Learned estimates of DFT results (not calculations).

Crystal; Space group; Theory; Predicted band gap [eV]
calcium magnesium nickel fluoride CaMgNi₂F₈; Cmmm, #65; ML-hybrid DFT (HSE06); 6.51
BaTa2O6; Pbam; ML-DD-r2SCANH with spin-orbit coupling; 5.33
CsPSe2O; Immm; ML-hybrid DFT (HSE06); 2.69
magnesium indium zinc antimonide MgIn₂ZnSb₄; Pc, #7; ML-hybrid DFT (HSE06); 0.48
YGa3O6; C2/c; ML-hybrid DFT (HSE06); 4.60
Br₂Cl₄Na₂Pa; P1̄, #2; ML-hybrid DFT (HSE06); 3.35
MgCdO2; P4/nmm; ML-G0W0 with spin-orbit coupling; 2.65
AgB₃Br₃ClH₄; P1̄, #2; ML-hybrid DFT (HSE06); 4.76
Ba₃Cs₂Mo₃O₂₀Re₂; Cc, #9; ML-hybrid DFT (HSE06); 4.36
CaGeH₂O₄; Cc, #9; ML-hybrid DFT (HSE06); 5.87
Ca-In-Co-Sn compound Ca₅In₁₄CoSn₆; R3, #146; ML-hybrid DFT (HSE06); 0.00
strontium rhodium fluoride Sr₂RhF₇; P2₁/c, #14; ML-hybrid DFT (HSE06); 4.57
Sr2BiZnO5; Cmc21; ML-hybrid DFT (HSE06); 0.00
barium titanium chromium oxide Ba₅Ti₂Cr₂O₁₅; P3̄m1, #164; ML-hybrid DFT (HSE06); 2.21
SiBr₄·5H₂O; C2/c, #15; ML-hybrid DFT (HSE06); 5.45
In₇N₈SSi₈; I4/mmm, #139; ML-hybrid DFT (HSE06); 0.00
BrH₇I₂N₂O₂Pb; P1, #1; ML-hybrid DFT (HSE06); 3.00
Ag6O(SO3)2; R-3m; ML-hybrid DFT (HSE06); 2.22
Ca₂K₃O₁₅RuTa; Ama2, #40; ML-hybrid DFT (HSE06); 2.44
Al₂O₉P₂Tl₂; P1̄, #2; ML-DD-r2SCANH with spin-orbit coupling; 6.56
Co₂Cu₄Lu₄Mn₂O₁₃; C2/c, #15; ML-hybrid DFT (HSE06); 2.39
BGdO₄Rb₂; I4̄, #82; ML-hybrid DFT (HSE06); 4.96
In17NbMo2TcO36; P1; ML-hybrid DFT (HSE06); 2.32
Ba₃Cu₃HfIn₃Se₁₂; P2₁/c, #14; ML-GW (G₀W₀@HSE06); 1.91
lead ruthenium fluoride Pb₂RuF₈; C2/m, #12; ML-hybrid DFT (HSE06); 2.63
NbO₆Rb₂Sb; Fm3̄m, #225; ML-hybrid DFT (HSE06); 3.85
tin ditelluride; P2₁/c, #14; ML-DD-RSH-CAM with spin-orbit coupling; 1.18
rubidium copper arsenide Rb₅CuAs₂; P6₃/mmc, #194; ML-hybrid DFT (HSE06); 0.78
CdY2Te4; Fd-3m; ML-hybrid DFT (HSE06); 0.70
BaCaF₆La₂S₂; P4mm, #99; ML-hybrid DFT (HSE06); 3.63
Zr(CO3)2; Amm2; ML-hybrid DFT (HSE06); 4.85
Cd5As2GaBr16; Cm; ML-HSEsol; 1.64